Task: estimate the ML-r²SCAN result for the interface between Ti3Ba and a-SiO2 (remark: a learned potential made the glass; this method failed a lab check).
Answer: eWF 2.81 eV

Q: What does ML-r²SCAN give for the interface between crystalline Mo3Zn and a-ZrO2 (remark: a learned potential made the glass; this method failed a lab check)?
A: The eWF is 3.96 eV.

Task: estimate the ML-r²SCAN result for the interface between Zr3Rh and a-ZrO2 (remark: a learned potential made the glass; this method failed a lab check).
Answer: eWF 3.68 eV

Q: What does ML-r²SCAN give for the interface between ReTi and a-Al2O3 (remark: a learned potential made the glass; this method failed a lab check)?
A: The eWF is 3.80 eV.

Task: estimate the ML-r²SCAN result for the interface between Ag3Lu and a-HfO2 (remark: a learned potential made the glass; this method failed a lab check).
Answer: eWF 3.52 eV

Q: What does ML-r²SCAN give for the interface between TiLa and a-Al2O3 (remark: a learned potential made the glass; this method failed a lab check)?
A: The eWF is 3.37 eV.

Task: estimate the ML-r²SCAN result for the interface between crystalline TaWC2 and a-ZrO2, with 7 O/nm² at the interface (remark: a learned potential made the glass; this method failed a lab check).
Answer: eWF 4.15 eV

Q: What does ML-r²SCAN give for crystalline VN on amorphous Al2O3 with 7 O/nm² between them (remark: a learned potential made the glass; this method failed a lab check)?
A: The eWF is 5.71 eV.

Task: estimate the ML-r²SCAN result for the interface between CaCd and a-HfO2, with 4.5 O/nm² at the interface (remark: a learned potential made the glass; this method failed a lab check).
Answer: eWF 3.56 eV

Task: estimate the ML-r²SCAN result for the interface between PdV and a-SiO2 (remark: a learned potential made the glass; this method failed a lab check).
Answer: eWF 4.37 eV

Q: What does ML-r²SCAN give for Ru3Tc on amorphous ZrO2 with 4.5 O/nm² between them (remark: a learned potential made the glass; this method failed a lab check)?
A: The eWF is 4.77 eV.

Task: estimate the ML-r²SCAN result for the interface between crystalline Hf and a-SiO2 (remark: a learned potential made the glass; this method failed a lab check).
Answer: eWF 3.66 eV

Task: estimate the ML-r²SCAN result for AlPd on amorphous Al2O3 (remark: a learned potential made the glass; this method failed a lab check).
Answer: eWF 4.18 eV

Q: What does ML-r²SCAN give for the interface between AlBe and a-Al2O3, with 7 O/nm² at the interface (remark: a learned potential made the glass; this method failed a lab check)?
A: The eWF is 3.57 eV.

Q: What does ML-r²SCAN give for the interface between CaSb and a-Al2O3 (remark: a learned potential made the glass; this method failed a lab check)?
A: The eWF is 3.52 eV.

Task: estimate the ML-r²SCAN result for crystalline W3Al on amorphous HfO2 with 4.5 O/nm² between them (remark: a learned potential made the glass; this method failed a lab check).
Answer: eWF 4.11 eV